ML-r2SCAN gives Rb3NaZnW2O9 (I4mm) an electron DOS effective mass of 1.8 m₀.

ML-r2SCAN predicts that ZnBeO2 (P-4m2) has an electron DOS effective mass of 0.4 m₀.